Surrogate-model predictions for possibly hypothetical materials (not simulated directly):

| Crystal | Functional | Remark | Result |
|---|---|---|---|
| MgNi on amorphous ZrO2 | ML-DFT-r2SCAN | a learned potential made the glass; this method failed a lab check | effective work function 3.6 eV |
| glassy Te47S23As16Ga14 | ML-r²SCAN+D3 | a learned potential made the glass | predicted gap without tail states 1.1 eV |